Values estimated by a neural network for known or invented materials (not first-principles results):

According to ML-r2SCAN, YbAlInGaAg (I-4m2) has a heat of formation of -0.37 eV/atom. According to ML-r2SCAN, NaSrI3 (R-3) has a heat of formation of -1.75 eV/atom.